- Y₂Ge(100) (#62): ML-DFT-r2SCAN surface formation energy 1.15 J/m^2
- Co₂Al₄BeZr₄Ge₉ (#156): ML-DFT-r2SCAN shear modulus μ 68 GPa